Surrogate-model predictions

formula  theory  remark  W$_{sep}$ [J/m2]
cubic SiC$_2$N$_4$ (100)/cubic PbSe (100)  ML-r2SCAN+rVV10  -  0.48
cubic Sr$_3$SnO (100)/tetragonal PtS (101)  ML-r2SCAN+rVV10  this method failed a lab check: work of separation  2.18